Within ML-HSE06, amorphous 40SrO·36.7SiO₂·11.1La₂O₃·12.2MgO (remark: a learned potential made the glass) is found to have a predicted band gap including tail states of 5.21 eV. Within ML-r²SCAN, monoclinic Al₂F₇Tl (P2₁) is found to have a conduction-band effective mass of 1.15 m₀. The (1 1 3) facet of tetragonal AlFeTi₂ (P4/mmm) was studied in ML-RPBE, where its hydrogen adsorption energy calculated with the RPBE functional equals -0.81 eV. The (0 0 1) facet of orthorhombic CuPtY (Cmcm) was studied in ML-r²SCAN, where its work function Φ equals 3.79 eV. Within ML-r²SCAN, the (5 1 1) facet of orthorhombic AgPt₅Zn₆ (Cmmm) is found to have an E_surf of 1.42 J/m2. Within ML-r²SCAN, orthorhombic Th₄Y (Immm) is found to have a bulk modulus K of 50.2 GPa. Within ML-r²SCAN+rVV10, amorphous Se83La14Al3 oxide (remark: a learned potential made the glass) is found to have a Young modulus of 40.2 GPa. CoAl(110) on orthorhombic perovskite-type NaTaO₃(120) was studied in ML-r²SCAN+rVV10 with HSE06 band edges, where its Schottky barrier Φ_n equals 0.17 eV. Ta₃Tl on top of SiO₂ was studied in ML-r²SCAN (remark: a learned potential made the glass), where its rigid work of separation equals 0.65 J/m2. Within ML-r²SCAN, the N_C defect in diamond (C) (remark: further charges may be stable) is found to have an E(0/+1) - E_VBM of 3.23 eV. Within ML-r²SCAN, trigonal Cu₅La₂Li₄Rh (P3̄m1) is found to have an electrical resistivity at 300 K of 41.6 μΩ cm. Within ML-r²SCAN with HSE06 band edges, the Cl_O defect in orthorhombic O₃Y₂ (Pnma) (remark: further charges may be stable) is found to have an E(0/+1) - E_VBM of 4.21 eV. Within ML-r²SCAN+rVV10 with HSE06 band edges, ML ZrNCl supported on TiN(100) (remark: this method failed a lab check) is found to have a Schottky barrier Φ_n of -0.04 eV. Within ML-r²SCAN, monoclinic Ba₂MnO₄ (C2) is found to have a static dielectric constant ε_0 of 19.5. a-Si₇₆As₂₄ was studied in an ML model of a learned potential, where its mass density ρ_m equals 3.83 g/cm³. Within ML-r²SCAN with HSE06 band edges, the Sr_Hf defect in orthorhombic ordered Ba₀.₅Sr₀.₅Hf₂Ta₄N₁₀ (Amm2) (in the growth that favours it most) (remark: further charges may be stable) is found to have a defect formation energy with E_F halfway between the VBM and CBM of 3.24 eV.